A fitted model's guesses for real and hypothetical materials.

ML-DFT (r2SCAN) run on Y5In6Sn4Pd18Rh (I-42m) finished: imaginary part of the dielectric constant due to interband transitions at 1.25 eV = 26.6
ML-DFT (r2SCAN) run on Sr2CuAg (Amm2) finished: imaginary part of the dielectric constant due to interband transitions at 1.25 eV = 17.6